Formula, Symmetry, System, Method, Remark, Result
strontium oxide (110) (rock salt type) covered by zinc(0001), -, -, ML-r²SCAN+rVV10 with HSE06 band edges, -, n-type barrier height 1.46 eV
MgB4Te7, P1, -, ML-HSEsol, -, electronic part of the relative permittivity (εel) 8.7
film of amorphous La0.8Zr0.2O1.16N0.29 on gallium nitride, -, -, ML-r²SCAN with hybrid band edges, a learned potential made the glass; this method failed a lab check, conduction band offset (insulator relative to the semiconductor) 1.14 eV
Bi2NbTi5, I4/mmm, -, ML-DFT (PBEsol), -, estimated electronic band gap 0.00 eV
amorphous Nb42S40Te18, -, -, ML-r²SCAN with HSE06's shift, a learned potential made the glass; this method failed a lab check, estimated band gap energy by the Tauc method 1.89 eV
Zn3Be15GeO20, Immm, -, ML-hybrid DFT (HSE06), -, electronic part of the relative permittivity (εel) 3.08
FeZnAl3La4, I-42m, -, ML-DFT (r2SCAN), -, E_f -0.25 eV per atom
Zr26Hf27SrC54, P-1, -, ML-DFT (r2SCAN), -, E_f -0.98 eV per atom
SnCd14Se16, Cm, -, ML-DFT (r2SCAN), -, electronic part of the relative permittivity (εel) 6.71
SrBiCuS3, P21/m, "(100) surface, from the bulk band edges", ML-DFT (r2SCAN), -, valence band maximum below the vacuum level 4.15 eV
"silicon(111)–HfW2 interface, with Sn segregation", -, -, ML-r²SCAN with HSE06 band edges, this method failed a lab check, n-type barrier height 0.36 eV
BaCdSbBr, R-3m, -, ML-hybrid DFT (HSE06), -, estimated electronic band gap 0.86 eV
bilayer SiP2S6, -, -, ML-r²SCAN+rVV10, this method failed a lab check, energy per unit area required to separate the layers 0.259 J/m²
Hf3C2, R-3, -, ML-DFT (r2SCAN), -, estimated electronic band gap 0.00 eV
amorphous In52Sn36Ga12 oxide, -, -, ML-r²SCAN+rVV10, a learned potential made the glass, material density 6.63 g/cc
MoO3, C2/m, -, ML-r²SCAN+U+rVV10 and PBEsol+U, -, static dielectric constant 17.3